ML estimates for possibly hypothetical materials.

With ML-r2SCAN shifted to the HSE06 gap, we obtain for K2Sr4Al2Ta2ON8 (space group #1) a theoretical maximum power conversion efficiency of a 0.5 μm thick solar cell from direct absorption of 0.3 %.
With ML-r2SCAN meta-GGA, we obtain for CaPt5Sb (space group R-3) an elastic tensor component C33 of 230 GPa.
With ML-r2SCAN with HSE06 band edges, we obtain for LaZn on CdS(0001) (remark: this method failed a lab check) a Schottky barrier Φp of 2.54 eV.
Calculations on a neutral yttrium vacancy defect (VY) in YSnIrRh (space group #225) (Y-rich growth conditions) with ML-r2SCAN meta-GGA yield an E_f (unrelaxed) of 3.26 eV.